Surrogate-model predictions

monoclinic NbAs2(20-1)/A-Nd2O3(0001) by ML-estimated r2SCAN+rVV10 (remark: this method failed a lab check: work of separation) → interfacial work of separation 1.1 J m⁻²